1. ZnNiB2O5 (space group P-1): ML-r2SCAN+rVV10 shifted to the HSE06 gap direct contribution to the absorption coefficient at 589 nm 0.0 per μm
2. Ca2IrCuO6 (space group P21/c): ML-r2SCAN shifted to the HSE06 gap direct contribution to the absorption coefficient at 589 nm 41.1 per μm
3. ZnTiO3 (space group P21/c): ML-r2SCAN shifted to the HSE06 gap direct contribution to the absorption coefficient at 589 nm 0.0 per μm
4. Cr2S2ICl (space group Pmm2): ML-r2SCAN+rVV10 shifted to the HSE06 gap direct contribution to the absorption coefficient at 589 nm 13.8 per μm
5. Sr4BiScTi4O15 (space group Cmmm): ML-r2SCAN shifted to the HSE06 gap + spin-orbit coupling direct contribution to the absorption coefficient at 589 nm 0.0 per μm
6. CaCr10O15 (space group Cmce): ML-r2SCAN+U shifted to the HSE06 gap direct contribution to the absorption coefficient at 589 nm 11.0 per μm
7. Ca2CdSe3 (space group Pnma): ML-r2SCAN shifted to the HSE06 gap direct contribution to the absorption coefficient at 589 nm 0.0 per μm
8. BaAuF4 (space group I4/mcm): ML-r2SCAN shifted to the HSE06 gap direct contribution to the absorption coefficient at 589 nm 0.0 per μm
9. Sc2Be6B3O9F9 (space group P-1): ML-r2SCAN shifted to the HSE06 gap direct contribution to the absorption coefficient at 589 nm 0.0 per μm
10. RbRa2Mg2F9 (space group R3m): ML-r2SCAN+U shifted to the HSE06 gap direct contribution to the absorption coefficient at 589 nm 0.0 per μm
11. Ba3BeTe4 (space group P-43m): ML-r2SCAN+rVV10 shifted to the HSE06 gap direct contribution to the absorption coefficient at 589 nm 0.1 per μm
12. LiTl2I3 (space group Immm): ML-r2SCAN shifted to the HSE06 gap + spin-orbit coupling direct contribution to the absorption coefficient at 589 nm 0.0 per μm
13. C6H6ClN5 (space group P21): ML-r2SCAN+rVV10 shifted to the HSE06 gap direct contribution to the absorption coefficient at 589 nm 0.0 per μm
14. Na3AgHf2Se6 (space group C2/m): ML-r2SCAN shifted to the HSE06 gap direct contribution to the absorption coefficient at 589 nm 0.2 per μm
15. BaZn2N2 (space group C2/m): ML-r2SCAN shifted to the HSE06 gap direct contribution to the absorption coefficient at 589 nm 5.2 per μm
16. NaPaO3 (space group Cc): ML-r2SCAN shifted to the HSE06 gap direct contribution to the absorption coefficient at 589 nm 0.0 per μm
17. C5H11INb2OS (space group P-1): ML-r2SCAN+rVV10 shifted to the HSE06 gap direct contribution to the absorption coefficient at 589 nm 0.0 per μm
18. BaSnS3 (space group P21/c): ML-r2SCAN shifted to the HSE06 gap direct contribution to the absorption coefficient at 589 nm 0.0 per μm
19. RbBiTeO4(SeO4) (space group I-4): ML-r2SCAN shifted to the HSE06 gap + spin-orbit coupling direct contribution to the absorption coefficient at 589 nm 0.0 per μm
20. CsRa4LaSb2F20 (space group C2221): ML-r2SCAN shifted to the HSE06 gap direct contribution to the absorption coefficient at 589 nm 0.0 per μm
21. TeCl (space group C2/m): ML-r2SCAN shifted to the HSE06 gap + spin-orbit coupling direct contribution to the absorption coefficient at 589 nm 14.3 per μm
22. CsRb3Mn3PbCl12 (space group C2/c): ML-r2SCAN+rVV10 shifted to the HSE06 gap direct contribution to the absorption coefficient at 589 nm 0.0 per μm
23. Ca2MnTe3 (space group Pnma): ML-r2SCAN shifted to the HSE06 gap direct contribution to the absorption coefficient at 589 nm 0.0 per μm
24. Na2Ba3PaTe6 (space group C2/m): ML-r2SCAN+rVV10 shifted to the HSE06 gap direct contribution to the absorption coefficient at 589 nm 0.0 per μm